## cesium sodium neodymium fluoride Cs2NaNdF6 (P1, triclinic)
ML-r2SCAN results
remark: 4f levels left out
estimated band-gap energy: 7.2 eV

## CdGeSbI (I-42d, tetragonal)
ML-r²SCAN+rVV10 results
estimated band-gap energy: 0.6 eV

## Mg14Mn3Ge14 (C2/c)
ML-r2SCAN results
estimated band-gap energy: 0.0 eV

## calcium cadmium telluride CaCdTe2 (P-42_1m, tetragonal)
ML-r2SCAN results
estimated band-gap energy: 1.6 eV

## Sc5C2 (P-3m1)
ML-r2SCAN results
estimated band-gap energy: 0.0 eV

## rubidium scandium tin chloride RbScSnCl6 (P312, trigonal)
ML-r²SCAN+rVV10 results
estimated band-gap energy: 3.2 eV

## GeTeS3 (P1, triclinic)
ML-r²SCAN+rVV10 results
estimated band-gap energy: 1.1 eV

## intermetallic Sr6AgGa2 (Immm, orthorhombic)
ML-r2SCAN results
estimated band-gap energy: 0.0 eV